| formula | symmetry | method | remark | result |
|---|---|---|---|---|
| Ge0.05Si0.3Se0.47S0.18 glass | - | ML-r2SCAN+D3 | a learned potential made the glass | predicted gap without tail states 2.35 eV |
| film of crystalline Re3Cr on HfO2 | - | ML-DFT-r2SCAN | a learned potential made the glass | unrelaxed work of separation 2.46 J/m² |
| amorphous Zr42Mo52N6 | - | ML-DFT-r2SCAN | a learned potential made the glass; the modulus is about 15% above a fully relaxed glass's | Young's modulus 109 GPa |
| ZrPdCuAl | P6_3mc | ML-DFT-r2SCAN | - | predicted band gap 0.00 eV |